Surrogate-model predictions for materials that may not exist (not first-principles results)

At the ML-DFT (r2SCAN) level, Eu₂Ir₃Ga₉ [Cmcm] shows a bulk modulus B of 120 GPa.
According to ML-DFT (r2SCAN), ScRu₂In [I4̄2d] has a bulk modulus B of 158 GPa.
At the ML-DFT (r2SCAN) level, Sc₄CoSi [Cmme] shows a bulk modulus B of 78 GPa.
According to ML-DFT (r2SCAN), Au3Sn4 [C2/m] has a bulk modulus B of 77 GPa.
According to ML-DFT (r2SCAN), W₂Si [R3̄m] has a bulk modulus B of 266 GPa.
According to ML-DFT (r2SCAN), BaPd₆In₁₂ [R3̄m] has a bulk modulus B of 76 GPa.
At the ML-DFT (r2SCAN) level, Rb₂Mg₃ [I4/mmm] shows a bulk modulus B of 10.8 GPa.
According to ML-DFT (r2SCAN), Ac₃IO₈ [Pm] has a bulk modulus B of 104 GPa.